Surrogate-model predictions

Task: estimate the estimated r2SCAN+rVV10 result for Fd-3m NdPt2(111) on P6/mmm ThNi2(10-11).
Answer: work per unit area to separate the interface into two free surfaces 3.3 J/m²

Q: What does estimated r2SCAN+rVV10 give for C2/c Bi₂Se₃O₁₀(100) with a Pa3̄ CoS₂(100) overlayer (remark: this method failed a lab check: work of separation)?
A: The work per unit area to separate the interface into two free surfaces is 0.3 J/m².